1. La4N2Se3 [C2/c]: ML-r2SCAN+rVV10 11 component of the elastic stiffness tensor in Voigt notation 111 GPa
2. Ba5Sr3Au2 [Pmm2, #25]: ML-r²SCAN 11 component of the elastic stiffness tensor in Voigt notation 23 GPa
3. MgBe2Te3 [Cc, #9]: ML-r2SCAN+rVV10 11 component of the elastic stiffness tensor in Voigt notation 92 GPa
4. Nb3MoP3Ir3Ru2 [I4mm, #107]: ML-r²SCAN 11 component of the elastic stiffness tensor in Voigt notation 404 GPa
5. Y4Mg5Cu7Pt5 [P4/mmm]: ML-r²SCAN 11 component of the elastic stiffness tensor in Voigt notation 140 GPa
6. Nb7Fe3P8 [I4mm, #107]: ML-r²SCAN 11 component of the elastic stiffness tensor in Voigt notation 336 GPa
7. WNi6Ir [I4/mmm, #139]: ML-r²SCAN 11 component of the elastic stiffness tensor in Voigt notation 348 GPa
8. Mg2LaYSe4 [P2/m, #10]: ML-r2SCAN+rVV10 11 component of the elastic stiffness tensor in Voigt notation 108 GPa
9. C7H9ClN4O2 [P-1, #2]: ML-r2SCAN+rVV10 11 component of the elastic stiffness tensor in Voigt notation 22 GPa
10. Bi7Ga3 [C2/m, #12]: ML-r²SCAN 11 component of the elastic stiffness tensor in Voigt notation 52 GPa
11. LiAlCl4 [Cmcm, #63]: ML-r²SCAN 11 component of the elastic stiffness tensor in Voigt notation 31 GPa
12. TaCr2 [P63/mmc, #194]: ML-r²SCAN 11 component of the elastic stiffness tensor in Voigt notation 388 GPa
13. CuAgO [R-3m, #166]: ML-r2SCAN+rVV10 11 component of the elastic stiffness tensor in Voigt notation 115 GPa
14. CaLa2Bi9 [P4/mmm, #123]: ML-r2SCAN+rVV10 11 component of the elastic stiffness tensor in Voigt notation 67 GPa
15. In2AlMoO6 [R3]: ML-r2SCAN+U 11 component of the elastic stiffness tensor in Voigt notation 344 GPa
16. CaBeTi2O6 [Pmc21]: ML-r²SCAN 11 component of the elastic stiffness tensor in Voigt notation 318 GPa